Properties predicted by machine learning for possibly hypothetical materials (not first-principles results).

| Formula | Functional | Remark | Predicted Tauc gap [eV] |
|---|---|---|---|
| amorphous Si58Fe22Zr20 oxynitride with 47% N | ML-r2SCAN with HSE06's shift | a learned potential made the glass; this method failed a lab check | 3.59 |
| amorphous Si42Cu31K27 oxide | ML-r2SCAN with HSE06's shift | a learned potential made the glass; this method failed a lab check | 4.03 |
| amorphous As17Se57Te26 | ML-r2SCAN with HSE06's shift | a learned potential made the glass; this method failed a lab check | 1.00 |
| amorphous Si0.59Al0.27P0.14O1.935 | ML-r2SCAN with HSE06's shift | a learned potential made the glass; this method failed a lab check | 7.04 |
| amorphous Si₀.₆₂Hf₀.₂₃Na₀.₀₉B₀.₀₆O₁.₈₄ | ML-r2SCAN with HSE06's shift | a learned potential made the glass; this method failed a lab check | 6.36 |
| amorphous HfSiAlOxNy (Hf:Si:Al = 83:12:5, O:N = 50:50) | ML-r2SCAN with HSE06's shift | a learned potential made the glass; this method failed a lab check | 3.41 |
| amorphous Al53Ca26P21 oxide | ML-r2SCAN with HSE06's shift | a learned potential made the glass; this method failed a lab check | 6.27 |
| amorphous Ti59Al41 oxide | ML-r2SCAN with HSE06's shift | a learned potential made the glass; this method failed a lab check | 4.14 |
| amorphous Ge51Se29Te20 | ML-r2SCAN with HSE06's shift | a learned potential made the glass; this method failed a lab check | 0.55 |
| amorphous Ti0.64Al0.36O1.82 | ML-r2SCAN with HSE06's shift | a learned potential made the glass; this method failed a lab check | 4.11 |
| amorphous Bi46Nb33Te21 oxide | ML-r2SCAN with HSE06's shift | a learned potential made the glass; this method failed a lab check | 3.66 |
| amorphous Se71Te10Y19 | ML-r2SCAN with HSE06's shift | a learned potential made the glass; this method failed a lab check | 1.37 |